Estimated by a model fitted to DFT

| formula | case | theory | remark | result |
|---|---|---|---|---|
| corundum (aluminum(III) oxide) | pair made of a Si dopant on an Al site and a Sn dopant on an Al site | ML-predicted HSE | shallow levels aren't counted | (4-/2-) level's depth below the conduction band minimum 0.02 eV |
| ferroelectric orthorhombic hafnium(IV) oxide | pair made of a Na dopant on a Hf site and a vacant O site | estimated HSE | shallow levels aren't counted | (3-/2-) level's depth below the conduction band minimum 1.04 eV |